- Al15 As1 Be1 O40 Zr7 in P1, triclinic: ML-r2SCAN0 enthalpy of formation -3.33 eV atom⁻¹
- K5 Np1 O6 (40-1) surface in C2/m, monoclinic: ML-DFT (r2SCAN) VBM depth below vacuum 3.45 eV
- Au1 Ni6 Sc12 (100) surface in Im-3, cubic: ML-DFT (r2SCAN) surface energy γ 1.47 J/m²
- Cd1 In2 Li2 Se5 in Cm, monoclinic: ML-DFT (r2SCAN) K0 35.9 GPa